{"formula": "ZnGe2", "sg": "#2", "xc": "ML-DFT-r2SCAN", "Re εr at 633 nm wavelength": 16.0}
{"formula": "Sc2In5Si", "sg": "Pbam", "xc": "ML-DFT-r2SCAN", "Re εr at 633 nm wavelength": -13.0}